Surrogate-model predictions

tetragonal CuAu(101)/orthorhombic ThS<sub>2</sub>(100) stack / ML-estimated r2SCAN+rVV10 (remark: this method failed a lab check: work of separation) / work of separation 0.92 J m-2
cubic SrTiO<sub>3</sub>(110)/cubic LaN(100) stack / ML-estimated r2SCAN+rVV10 / work of separation 0.9 J m-2
WC-type MoP(0001)/cubic TiC(100) stack / ML-estimated r2SCAN+rVV10 / work of separation 4.18 J m-2
tetragonal NbP(101)/bcc Mo(110) stack / ML-estimated r2SCAN+rVV10 / work of separation 4.34 J m-2
Cu(001)–TaN-terminated tungsten carbide-type TaN(10−11) interface / ML-estimated r2SCAN+rVV10 (remark: this method has passed no lab check, and failed one on pairs that react) / work of separation 2.83 J m-2
CrB-type TaB(001)/orthorhombic Nb<sub>3</sub>B<sub>4</sub>(101) stack / ML-estimated r2SCAN+rVV10 / work of separation 4.68 J m-2
hexagonal Zr(0001)/trigonal PtSe<sub>2</sub>(0001) stack / ML-estimated r2SCAN+rVV10 / work of separation 2.33 J m-2
cubic InSb(110)/cubic Cu<sub>3</sub>TaSe<sub>4</sub>(110) stack / ML-estimated r2SCAN+rVV10 / work of separation 0.55 J m-2
orthorhombic TiGe<sub>2</sub>(010)/hexagonal Sc<sub>5</sub>Ge<sub>3</sub>(0001) stack / ML-estimated r2SCAN+rVV10 / work of separation 2.49 J m-2
NiAs-type RhTe(10-10)/cubic Ca<sub>3</sub>SnO(100) stack / ML-estimated r2SCAN+rVV10 (remark: this method failed a lab check: work of separation) / work of separation 1.06 J m-2
Cu<sub>3</sub>Au(111)–WO<sub>2</sub>(100) interface / ML-estimated r2SCAN+rVV10 (remark: this method has passed no lab check, and failed one on pairs that react) / work of separation 1.47 J m-2
P63/mmc Zr3Al3C5(0001) on Fm-3m GeTe(110) / ML-estimated r2SCAN+rVV10 (remark: this method failed a lab check: work of separation) / work of separation 1.62 J m-2
α-Al(110)/orthorhombic Ni<sub>2</sub>Ge(101) stack / ML-estimated r2SCAN+rVV10 / work of separation 3.03 J m-2
Ag(111)–WO<sub>2</sub>(100) interface / ML-estimated r2SCAN+rVV10 (remark: this method has passed no lab check, and failed one on pairs that react) / work of separation 1.12 J m-2
Cc Cu2SiSe3(010) on Fm-3m ThO2(110) / ML-estimated r2SCAN+rVV10 / work of separation 1.51 J m-2
hexagonal LaGa<sub>2</sub>(0001)/bcc Nb(110) stack / ML-estimated r2SCAN+rVV10 / work of separation 3.49 J m-2
I4/mmm Y2BiO2(103) on F-43m GaAs(110) / ML-estimated r2SCAN+rVV10 (remark: this method failed a lab check: work of separation) / work of separation 0.75 J m-2
CuZn(110)–Bi<sub>2</sub>O<sub>3</sub>(−101) interface / ML-estimated r2SCAN+rVV10 (remark: this method failed a lab check: a work of adhesion's change between two substrates) / work of separation 0.82 J m-2
P63/mcm Zr5Al3C(0001) on P63mc CdSe(0001)B / ML-estimated r2SCAN+rVV10 (remark: this method failed a lab check: work of separation) / work of separation 2.16 J m-2
γ′-Cu<sub>3</sub>Al(100)/monoclinic ZnWO<sub>4</sub>(010) stack / ML-estimated r2SCAN+rVV10 (remark: this method failed a lab check: work of separation) / work of separation 1.16 J m-2
monoclinic MgWO<sub>4</sub>(010)/cubic ZrO<sub>2</sub>(110) stack / ML-estimated r2SCAN+rVV10 / work of separation 1.28 J m-2
cubic Co<sub>2</sub>MnSi(110)/β-ZrMo<sub>2</sub>O<sub>8</sub>(001) stack / ML-estimated r2SCAN+rVV10 (remark: this method failed a lab check: work of separation) / work of separation 1.25 J m-2
β-MoTe<sub>2</sub>(001)/cubic Fe(110) stack / ML-estimated r2SCAN+rVV10 / work of separation 1.63 J m-2
cubic Laves phase YPt<sub>2</sub>(110)/hexagonal Ru<sub>7</sub>B<sub>3</sub>(11-20) stack / ML-estimated r2SCAN+rVV10 / work of separation 3.88 J m-2
orthorhombic PtSi(101)/trigonal CaZn<sub>2</sub>As<sub>2</sub>(0001) stack / ML-estimated r2SCAN+rVV10 (remark: this method failed a lab check: work of separation) / work of separation 1.43 J m-2
SnSe(100) (Pnma)/cubic Ag<sub>2</sub>O(110) stack / ML-estimated r2SCAN+rVV10 / work of separation 1.22 J m-2
hexagonal MgB<sub>2</sub>(10-11)/zinc-blende ZnTe(110) stack / ML-estimated r2SCAN+rVV10 (remark: this method failed a lab check: work of separation) / work of separation 0.83 J m-2
F-43m AlP(110) on I4/mmm RbAgO(110) / ML-estimated r2SCAN+rVV10 / work of separation 0.48 J m-2
α-Pt<sub>2</sub>Si(112)/Pu2C3-type Y<sub>2</sub>C<sub>3</sub>(110) stack / ML-estimated r2SCAN+rVV10 / work of separation 2.83 J m-2
NiAl(110)–polar orthorhombic hafnia-type HfO<sub>2</sub>(110) interface / ML-estimated r2SCAN+rVV10 (remark: this method failed a lab check: a work of adhesion's change between two substrates) / work of separation 1.74 J m-2
Fm-3m CoSi2(110) on Fm-3m Ag(111) / ML-estimated r2SCAN+rVV10 / work of separation 2.36 J m-2
Fm-3m HfB12(111) on R-3c InF3(0001) / ML-estimated r2SCAN+rVV10 (remark: this method failed a lab check: work of separation) / work of separation 1.38 J m-2